ML-HSE06 with spin–orbit coupling predicts that AlAs0.6875P0.3125/Al0.5Ga0.5As on GaAs(001) (remark: this method failed a lab check) has a conduction band offset Ec(Al0.5Ga0.5As) − Ec(AlAs0.6875P0.3125) of 0.4 eV. ML-HSE06 with spin–orbit coupling predicts that In0.125Al0.375Ga0.5N/In0.1875Ga0.8125N on ZnO(0001) (remark: this method failed a lab check) has a conduction band offset Ec(In0.1875Ga0.8125N) − Ec(In0.125Al0.375Ga0.5N) of -0.6 eV. ML-HSE06 with spin–orbit coupling gives GaSb/In0.125Ga0.875Sb on In0.25Al0.75Sb(110) (remark: this method failed a lab check) a conduction band offset Ec(In0.125Ga0.875Sb) − Ec(GaSb) of 0.0 eV. ML-HSE06 with spin–orbit coupling gives an InxGa1−xP (x = 0.5)/AlP heterostructure, strained to Zn0.375Mg0.625S (110) (remark: this method failed a lab check) a conduction band offset Ec(AlP) − Ec(In0.5Ga0.5P) of -0.3 eV. ML-HSE06 with spin–orbit coupling gives In0.9375Ga0.0625As/GaAs0.0625Sb0.9375 on InP(001) (remark: this method failed a lab check) a conduction band offset Ec(GaAs0.0625Sb0.9375) − Ec(In0.9375Ga0.0625As) of 1.0 eV. ML-HSE06 with spin–orbit coupling gives Si0.1875Ge0.8125/Si0.5625Ge0.3125Sn0.125 on Si0.03125Ge0.96875(001) (remark: this method failed a lab check) a conduction band offset Ec(Si0.5625Ge0.3125Sn0.125) − Ec(Si0.1875Ge0.8125) of -0.2 eV. ML-HSE06 with spin–orbit coupling gives GaAs0.6875Sb0.3125/InP0.875Sb0.125 on InP(001) (remark: this method failed a lab check) a conduction band offset Ec(InP0.875Sb0.125) − Ec(GaAs0.6875Sb0.3125) of -0.1 eV. ML-HSE06 with spin–orbit coupling predicts that a Si1−xSnx (x = 0.125)/GaAs1−xPx (x = 0.625) heterostructure, strained to ZnS0.75Se0.25 (110) (remark: this method failed a lab check) has a conduction band offset Ec(GaAs0.375P0.625) − Ec(Si0.875Sn0.125) of 0.7 eV. ML-HSE06 with spin–orbit coupling gives an InxGa1−xP (x = 0.5)/Hg0.3125Zn0.6875S0.75Te0.25 heterostructure, strained to In0.0625Al0.9375As (001) (remark: this method failed a lab check) a conduction band offset Ec(Hg0.3125Zn0.6875S0.75Te0.25) − Ec(In0.5Ga0.5P) of -0.5 eV. ML-HSE06 with spin–orbit coupling predicts that an In0.125Al0.375Ga0.5N/InxGa1−xN (x = 0.125) heterostructure, strained to GaN (0001) (remark: this method failed a lab check) has a conduction band offset Ec(In0.125Ga0.875N) − Ec(In0.125Al0.375Ga0.5N) of -0.4 eV. ML-HSE06 with spin–orbit coupling predicts that a GaAs/In0.0625Al0.875Ga0.0625As heterostructure, strained to GaAs (001) (remark: this method failed a lab check) has a conduction band offset Ec(In0.0625Al0.875Ga0.0625As) − Ec(GaAs) of 0.1 eV. ML-HSE06 with spin–orbit coupling gives In0.9375Al0.0625Sb/InSb on In0.75Al0.25As(001) (remark: this method failed a lab check) a conduction band offset Ec(InSb) − Ec(In0.9375Al0.0625Sb) of -0.1 eV.